Formula & Space group & Case & Method & Remark & Result \\
\hline
Cu$_5$SeS$_3$O & C2/m & - & ML-GGA-PBEsol & - & cell volume per atom 15.6 A^3/atom \\
LaNiCu$_{11}$ & C2/m & - & ML-r²SCAN & - & absorptive part of the interband relative permittivity at 1.5 eV 24.2 \\
Ba3In2WO9 & P-3m1 & at 300 K & ML-r²SCAN & - & median v$_g$ of heat-carrying phonons 2.64 km/s \\
RbIn$_3$S$_2$O$_8$(OH)$_6$ & R$\bar{3}$m & - & ML-r²SCAN & - & phonon free energy F$_{ph}$(298 K) 109 meV atom⁻¹ \\
PbHfCl$_6$ & I2$_1$2$_1$2$_1$ & - & ML-HSE & - & electronic polarizability 24.2 Å³ per formula unit \\
PbCrTiO$_5$ & C2/c & - & ML-r²SCAN+U & - & electron DOS effective mass 2.53 m_e \\
CuRuP & P$\bar{6}$2m & - & ML-r²SCAN & - & reflectivity at 650 nm 52.2 % \\
Mg$_2$MnSbO$_6$ & C2/c & - & ML-r²SCAN+U & - & pressure coefficient of the band gap dE_g/dP 4 meV/GPa \\
BaHgSe2 & Pmc21 & Li on Hg's site, in the growth that favours it most & ML-r²SCAN+rVV10 with HSE06 band edges & further charges may be stable & formation energy at the VBM for charge state -1 1.06 eV \\
Ru$_6$ZnGa$_5$ & Cmmm & - & ML-r²SCAN & - & resistivity–mean free path product along the worst axis 8.0 ×10⁻¹⁶ Ω m² \\
K$_5$AgO$_2$S & P4/mmm & $\mathrm{N_{O}}$ center & ML-r²SCAN+rVV10, against HSE06's band edges & - & deepest defect energy level (above the VBM or below the CBM, whichever is closer) 0.88 eV \\
Ag$_2$WO$_4$ & Fd$\bar{3}$m & - & ML-r²SCAN & - & width of the largest phonon bandgap 376 cm^-1 \\